These notes report only estimates from a machine-learned model of what the named methods would give, not calculations or measurements. Some random noise has been added.

In this work, the interfacial work of separation for Na(110)/B-ended MoB2(0001) (rhombohedral MoB2 structure) with 1 ML of B between film and substrate (remark: not checked against measurements) at the ML-r2SCAN level is 1.3 J/m².
When the Al interstitial directly beside the Nb interstitial in SiGe is treated with ML-HSE06, the neutral-pair binding energy is about 0.98 eV.
Property: binding energy (neutral pair relative to its separate neutral parts, positive if bound); system: S on the O sublattice next to Zr substituting for In in InGaZnO4 (P2/m); ML-HSE06 value: -0.2 eV.
The ML-HSE06 functional places the pairwise binding energy for the centre in SiGe, ordered as zinc blende (the real alloy is random) resulting from the capture of a single Sc interstitial by the V_Si defect (remark: all defects neutral) at 2.7 eV.
For YB-ended aluminium diboride-type YB2(11-21) covered first with 2.1e14 atoms/cm² of Mg and then with Nb(110) (remark: this method has passed no lab check, and failed one on pairs that react), the ML-r2SCAN+rVV10 impurity-modified work of separation is 3.0 J/m2.
For reference, the ML-r2SCAN dopant segregation energy (positive if the dopant prefers the semiconductor interior to every interface site) for interstitial Nb in the interfacial region of Pd2Ge/SiGe(001) (remark: an idealized interface) is about -1.76 eV.
The ML-HSE06 data give the defect-pair binding energy (all species neutral, positive for attraction) for F at an interstitial site and an empty S lattice site on neighbouring sites in MoS2 (P63/mmc) as 3.7 eV.
This section concerns a vacancy whose nearest neighbours include two Sn and one Be in silicon, whose total association energy (energy released when the vacancy and all dopants come together, all species neutral) in ML-HSE06 is about 3.7 eV.
ML-r2SCAN work of adhesion (energy per area to part the interface into relaxed surfaces, leaving the impurity where the energy is lower) for Ni(001) on O-ended delafossite-type PtCoO2(0001) with Ti at a dose of 8.3e14 cm^-2 trapped beneath the film (remark: not checked against measurements): 2.7 J/m2.
Based on ML-HSE06, the association energy (energy released on pairing, with all species neutral) for substitutional O with interstitial S as its nearest neighbour in germanium is estimated at 2.7 eV.
The entry for Ni at an interstitial site in the interfacial region of amorphous Al2Mg2O5/Si(001) (remark: an idealized interface; a learned potential made the glass) records the ML-r2SCAN segregation energy per atom (most stable interface position minus a position inside the semiconductor) as about -0.02 eV.
If you need the binding energy (drop in energy from two distant neutral defects to one neutral pair) for C substituting for Si and Ga on the Si sublattice in adjacent positions in the SiGe lattice, ML-HSE06 gives about 0.0 eV.
For the Cu(111)/B-ended HfB2(0001) (aluminium diboride structure) boundary decorated with an amount of N equivalent to 1/4 ML (remark: not checked against measurements), the relaxed separation work (lower of the values for leaving the impurity on the film or on the substrate) expected from ML-r2SCAN is about 2.32 J/m².
